Machine-learning estimates, not calculations

## SmRh(100) [Pm3̄m] deposited on Ag(111) [Fm3̄m]
ML-predicted r2SCAN+rVV10 results
work of interfacial separation: 2.75 J m-2